| formula | symmetry | method | L* value |
|---|---|---|---|
| AgCa5 | Cmmm | ML-r2SCAN | 89.1 |
| Sn2In2Sr | P-6 | ML-r2SCAN | 83.0 |
| Sn2In2Ca3 | C2/m | ML-r2SCAN | 75.9 |
| Pd2Se3 | R-3c | ML-r2SCAN+rVV10 | 80.6 |
| NiAl2Ga | P63/mmc | ML-r2SCAN | 82.3 |
| Sc2Pt3Zn2 | C2/m | ML-r2SCAN | 77.0 |
| CaSiGe2As | C2/m | ML-r2SCAN | 70.5 |
| Rh6NbTi5 | Immm | ML-r2SCAN | 78.8 |
| CaSi2In2 | P-3m1 | ML-r2SCAN | 77.5 |
| Ni4Fe4ScErB2 | Pm | ML-r2SCAN | 79.8 |
| Ni3PdW3N6 | C2221 | ML-r2SCAN | 72.6 |
| InGaIr2Ca2 | Ibam | ML-r2SCAN | 81.2 |